Compound, Symmetry, Method, Remark, Result
"amorphous phosphorus aluminum titanium oxide (Al/(P+Al+Ti) = 0.17, Ti/(P+Al+Ti) = 0.1)", -, ML-DFT-r2SCAN, a learned potential made the glass, static dielectric constant 5.74
Tl2HfCl4F2(10-1), C2/m, ML-r2SCAN+rVV10, -, valence band maximum below the vacuum level 7.21 eV